# Predictions of a model fitted to DFT for materials that may not exist (not calculations)

ML-r2SCAN gives NiGe on top of AlAs(110) an areal energy density of the interface of 1.22 J/m².
ML-r2SCAN+rVV10 predicts that Cmcm HfGe2(021) on Im-3m W(100), fit 3 (remark: this method failed a lab check) has an interfacial work of separation of 4.11 J/m².
ML-HSE06 gives RbNa2ScI6 in R3 a predicted band gap of 3.65 eV.
ML-HSE06 predicts that Nd3O14Pb3SbSi2 in P-1 has a high-frequency dielectric constant of 3.94.
ML-r2SCAN on a learned potential's paths predicts that carbon vacancy hopping in C3N10Sc4Y5Zr4 in P-62m (path: the easiest) has a migration barrier of 3.52 eV.
ML-r2SCAN predicts that amorphous 54BaO-25.5Al2O3-20.4Ta2O5 (mol%) (remark: a learned potential made the glass) has a static dielectric constant of 12.3.
ML-r2SCAN+rVV10 predicts that Al(111) on V2C(111) (ζ-Fe2N structure) (remark: this method failed a lab check) has an interfacial work of separation of 3.15 J/m².
ML-r2SCAN with HSE06's shift gives amorphous 86HfO2-14SiO2 (mol%) (remark: a learned potential made the glass; this method failed a lab check) a predicted optical band gap Eg from the Tauc plot of 5.60 eV.
ML-r2SCAN+rVV10 predicts that AlNbMoO7 in Cm has an electron effective mass of 1.74 m_0.
ML-r2SCAN+rVV10 predicts that the (120) surface of Cu8Hf8S3Te21 in I-4 has an E_vac − E_VBM of 5.13 eV.
ML-r2SCAN+U gives CdCrF5 in C2/c an electron effective mass of 1.45 m_0.
ML-r2SCAN on a learned potential's paths gives Ga migration by the interstitial mechanism in FeGa4 in Im-3m (path: the easiest) a migration barrier of 0.40 eV.
ML-r2SCAN predicts that the (110) surface of AlHfIrPd in F-43m has a work function Φ of 4.30 eV.
ML-HSE06 on a learned potential's paths gives cesium vacancy hopping in Cs2N4NiO12 in P21/c (ion charge: 1, path: the easiest) a migration barrier of 0.63 eV.
ML-r2SCAN+rVV10 predicts that bilayer InSe (remark: this method failed a lab check) has a work of adhesion of 0.240 J/m².
ML-HSE06 gives Bi2HNp2O10Ta in P-1 a formation enthalpy of -2.37 eV per atom.
ML-r2SCAN with HSE06 band edges predicts that a Li_{Zn} center in Mo2O9Zn3 in P21/m (remark: further charges may be stable) has a (0/+1) defect level above the top of the valence band of 0.58 eV.
ML-r2SCAN gives the (10-10) surface of Be5Si3SnTa10Ti10 in P63mc a work function Φ of 4.06 eV.
ML-r2SCAN gives HfIrLa3 in C2/m an incompressibility of 38.5 GPa.
ML-r2SCAN gives YbMg18In4Cu3Rh in Pnma an incompressibility of 51.2 GPa.
ML-r2SCAN gives Al2Mg2S3Te2 in P-3m1 a formation enthalpy of -1.15 eV per atom.
ML-r2SCAN predicts that a crystalline Nb3Al/HfSiO4 gate stack (remark: a learned potential made the glass) has an unrelaxed work of separation of 1.96 J/m².
ML-r2SCAN predicts that Au4CuLa3Si5Zr2 in Imm2 has a rigidity modulus of 53 GPa.
ML-r2SCAN+rVV10 gives the (110) surface of CsAsTe in I-4 a surface energy of 0.19 J/m².